Estimated by a model fitted to DFT

{"formula": "zinc-blende BN", "case": "F_N-Mn_i complex", "xc": "ML-predicted HSE06", "complex binding energy for total charge +2 [eV]": 0.76}
{"formula": "wurtzite GaN", "sg": "P63mc", "case": "B_Ga-Nb_Ga complex", "xc": "estimated HSE06", "charge-conserving binding energy for B_Ga(0) + Nb_Ga(0) → B_Ga–Nb_Ga(0) [eV]": 0.3}
{"formula": "rutile TiO2", "case": "Co at an interstitial site adjacent to Se occupying one O site", "xc": "ML-HSE06", "energy lowering upon pairing, Se_O(0) + Co_i(+2) → Se_O–Co_i(+2) [eV]": 0.15}
{"formula": "antiferrodistortive SrTiO3", "case": "first-neighbour pair formed by one Sn atom in place of a host Ti atom and a single Mg atom replacing Ti", "xc": "estimated HSE06", "binding energy (positive if they attract) (between neutral defects) [eV]": 0.05}